Machine-learning estimates, not calculations

Compound	Symmetry	System	Method	Remark	Result
rutile TiO2	P42/mnm	C on O's site next to F on O's site	ML-estimated HSE	-	pairing energy (C_O^4+ + F_O^+ → (C_O-F_O)^5+, positive means attraction) 0.08 eV
ZnO	P63mc	Mn migration by the interstitial mechanism, wurtzite, charge +3	ML-estimated HSE	-	migration barrier 0.95 eV
diamond cubic Si	Fd-3m	Zn on Si's site next to interstitial Cl	ML-predicted HSE	-	pairing energy (Zn_Si^- + Cl_i^+ → (Zn_Si-Cl_i)^0, positive means attraction) 1.36 eV
HfO4Si	I41/amd, #141	interstitial barium (Ba_i) diffusion, zircon-type, q = +2	surrogate HSE	-	migration barrier 0.71 eV
4H-CSi	P63mc, #186	complex of a silicon monovacancy and phosphorus incorporated on the silicon sublattice	surrogate HSE	shallow levels aren't counted	(0/+) CTL above the VBM 0.66 eV
GaN	P63mc, #186	interstitial manganese (Mn_i) diffusion, wurtzite, q = 0	surrogate HSE	-	migration barrier 0.98 eV
HfZrO4	Pc	K on Zr's site next to Si on Hf's site, an ordered alloy	estimated HSE	shallow levels aren't counted	(3-/-) CTL above the VBM 2.03 eV
wurtzite AlN	P63mc, #186	complex of titanium incorporated on the aluminum sublattice and chlorine incorporated on the nitrogen sublattice	estimated HSE	-	pairing energy (EF at the CBM, positive means attraction) 1.07 eV
cubic O3Y2	Ia-3, #206	complex of a native oxygen interstitial and magnesium incorporated on the yttrium sublattice	ML-HSE	-	pairing energy (EF at midgap, positive means attraction) -0.43 eV
α-BeO	-	complex of strontium incorporated on the beryllium sublattice and bromine incorporated on the oxygen sublattice	ML-predicted HSE	-	pairing energy (Br_O^- + Sr_Be^2- → (Br_O-Sr_Be)^3-, positive means attraction) 1.17 eV
O4SiZr	I41/amd, #141	carbon–vacancy pair moving on the oxygen sublattice, zircon-type, q = 0	estimated r²SCAN	-	migration barrier 2.29 eV
zinc-blende CdTe	F-43m	F on Te's site next to P on Cd's site	ML-predicted HSE	-	pairing energy (EF at midgap, positive means attraction) 0.39 eV
CuAu-I ordered As2GaIn	-	complex of a nitrogen interstitial and sodium incorporated on the gallium sublattice, an ordered alloy	ML-predicted HSE	shallow levels aren't counted	(-/0) CTL above the VBM 0.11 eV
bixbyite O3Sc2	-	complex of iron incorporated on the scandium sublattice and carbon incorporated on the oxygen sublattice	estimated HSE	-	pairing energy (EF at midgap, positive means attraction) 2.45 eV
GaInO4Zn	P2/m, #10	complex of scandium incorporated on the indium sublattice and silver incorporated on the gallium sublattice, an ordered alloy	ML-predicted HSE	shallow levels aren't counted	(0/+) CTL above the VBM 0.48 eV
cubic BAs	F-43m	Mg on B's site next to O on As's site	surrogate HSE	shallow levels aren't counted	(2-/-) CTL below the CBM 0.02 eV
O2Sn	P42/mnm, #136	interstitial hydrogen (H_i) diffusion, rutile, q = -1	ML-estimated r²SCAN	-	migration barrier 0.58 eV
zinc blende AsGa	-	complex of tellurium incorporated on the arsenic sublattice and aluminum incorporated on the gallium sublattice	ML-estimated HSE	-	pairing energy (Al_Ga^0 + Te_As^+ → (Al_Ga-Te_As)^+, positive means attraction) -0.01 eV
MgO	Fm-3m, #225	complex of tellurium incorporated on the oxygen sublattice and scandium incorporated on the magnesium sublattice	estimated HSE	-	pairing energy (neutral defects, positive means attraction) 0.37 eV
cubic AlAs	-	complex of silicon incorporated on the aluminum sublattice and molybdenum incorporated on the aluminum sublattice	ML-HSE	shallow levels aren't counted	(2+/3+) CTL below the CBM 2.08 eV
cubic GaP	-	complex of tellurium incorporated on the phosphorus sublattice and bromine incorporated on the phosphorus sublattice	ML-HSE	-	pairing energy (EF at the VBM, positive means attraction) -0.64 eV
zinc-blende ZnSe	F-43m	F on Se's site next to a vacancy of Zn	ML-predicted HSE	-	pairing energy (F_Se^+ + V_Zn^0 → (F_Se-V_Zn)^+, positive means attraction) 0.93 eV
C	Fd-3m	interstitial C next to interstitial Li	estimated HSE	-	pairing energy (C_i^0 + Li_i^+ → (C_i-Li_i)^+, positive means attraction) 2.14 eV
Ge-I	-	complex of an iron interstitial and substitutional aluminum	ML-estimated HSE	-	pairing energy (Al_Ge^- + Fe_i^+ + h⁺ → (Al_Ge-Fe_i)^+, positive means attraction) 0.59 eV
m-O2Zr	-	complex of barium incorporated on the zirconium sublattice and aluminum incorporated on the zirconium sublattice	surrogate HSE	-	pairing energy (neutral defects, positive means attraction) 1.89 eV
zinc-blende InP	F-43m	Ge on In's site next to O on P's site	estimated HSE	-	pairing energy (Ge_In^+ + O_P^+ → (Ge_In-O_P)^2+, positive means attraction) -0.14 eV
alpha-quartz GeO2	-	complex of indium incorporated on the germanium sublattice and gallium incorporated on the oxygen sublattice	ML-estimated HSE	shallow levels aren't counted	(-/0) CTL below the CBM 1.21 eV
N2OSi2	Cmc21, #36	complex of arsenic incorporated on the silicon sublattice and silver incorporated on the silicon sublattice	surrogate HSE	-	pairing energy (Ag_Si^2- + As_Si^+ → (Ag_Si-As_Si)^-, positive means attraction) 1.76 eV
tetragonal SrTiO3	I4/mcm	Re on Sr's site next to W on Sr's site	ML-estimated HSE	shallow levels aren't counted	(3+/4+) CTL above the VBM 2.41 eV
BN	F-43m, #216	complex of fluorine incorporated on the nitrogen sublattice and beryllium incorporated on the boron sublattice	surrogate HSE	shallow levels aren't counted	(-/0) CTL above the VBM 4.56 eV
sapphire (Al2O3)	-	complex of a native oxygen interstitial and beryllium incorporated on the aluminum sublattice	ML-estimated HSE	-	pairing energy (EF at midgap, positive means attraction) 0.65 eV
2H-MoS2	P63/mmc, #194	complex of a molybdenum monovacancy and lutetium incorporated on the molybdenum sublattice	ML-HSE	-	pairing energy (neutral defects, positive means attraction) 1.19 eV